Estimates for ideal, clean interfaces

Compound & Theory & Ideal work of separation [J m⁻²] \\
\hline
YbIn(100) on a SrNb$_{4}$O$_{6}$(001) substrate & surrogate r²SCAN+rVV10 & 1.8 \\